formula, space group, system, method, IP [eV]
SbPO5, #19, "(010)-oriented surface, from the bulk band edges", ML-r²SCAN, 10.40
YMgCuTe3, #63, "(130)-oriented surface, from the bulk band edges", ML-r2SCAN+rVV10, 4.49
ordered CaZr0.5Ti0.5O3, #225, "(211)-oriented surface, from the bulk band edges", ML-r²SCAN, 6.31
ordered Rb2Se0.5S2.5, #26, "(110)-oriented surface, from the bulk band edges", ML-r²SCAN, 3.98